AlₓGa₁₋ₓSb (x = 0.9375)–InₓAl₁₋ₓAs (x = 0.4375) heterointerface grown on In₀.₆₂₅Al₀.₃₇₅P(110)
functional: ML-HSE06 with spin–orbit coupling
remark: this method failed a lab check
VBO (Al₀.₉₃₇₅Ga₀.₀₆₂₅Sb − In₀.₄₃₇₅Al₀.₅₆₂₅As): 0.9 eV

InNb7 (Im-3m), In and Nb on each other's sites, charge: 0
functional: ML-r2SCAN
site-exchange energy for two neighboring atoms: 0.1 eV

Ga(SO₄)F (C2/c), (101̄)-oriented surface
functional: ML-r²SCAN+U
surface energy: 0.6 J/m2

Ho-Rh-Bi compound HoRhBi (P6̄2m)
functional: ML-r2SCAN
room-temperature resistivity: 74 uOhm cm

β-(InₓGa₁₋ₓ)₂O₃ (x = 0.125)–β-(AlₓGa₁₋ₓ)₂O₃ (x = 0.375) heterointerface grown on β-Al₀.₅In₀.₂₅Ga₁.₂₅O₃(010)
functional: an ML model of a dielectric-dependent hybrid with spin–orbit coupling
remark: this method failed a lab check
CBO (β-Al₀.₇₅Ga₁.₂₅O₃ − β-In₀.₂₅Ga₁.₇₅O₃): 1.0 eV

LaYO₃ (lanthanum yttrium oxide) (R3c)
functional: ML-DD-RSH-CAM with spin-orbit coupling
predicted band gap: 7.3 eV

Sm₂O₂S(0001) with a Zr₃Al₃C₅(0001) overlayer
functional: ML-r²SCAN+rVV10
remark: this method failed a lab check
work per unit area to separate the interface into two free surfaces: 1.6 J/m2

Ru3Sb (Pm-3m)
functional: ML-r²SCAN, quasi-harmonic to first order
αV/3 at 300 K (r2SCAN): 10 ×10⁻⁶ K⁻¹